Provenance: each value below was estimated by a machine-learned model emulating the named method, and none was calculated or measured. Some random noise has been added.

Density functional theory with ML-estimated r2SCAN+rVV10 puts the relaxed work of adhesion for Co(0001) in contact with N-ended MoN(11-20) (δ-MoN structure) across an interface containing 9.0e14 atoms/cm² of N (remark: this method has passed no lab check, and failed one on pairs that react) at about 1.15 J/m2.
ML-estimated r2SCAN predicts the impurity-modified work of separation for Tl(0001) in contact with MgB2(10-11) (aluminium diboride structure) across an interface containing 8.7 Si atoms per square nanometre (remark: not checked against measurements) to be 0.7 J/m2.
With exchange and correlation described by ML-estimated r2SCAN, the relaxed adhesion energy (work per area to split the interface, minimized over which surface keeps the impurity) for a layer of Cu(111) on a substrate of Ta-ended tungsten carbide-type TaN(0001) with Cl at a coverage of 0.33 ML sandwiched between them (remark: not checked against measurements) is about 0.0 J/m2.
ML-estimated r2SCAN+rVV10 relaxed interfacial work of separation for a film of Ag(111) on Si2N2O(010) (sinoite structure) with F at 0.50 monolayer coverage at the interface (remark: this method failed its lab check): 1.0 J/m².
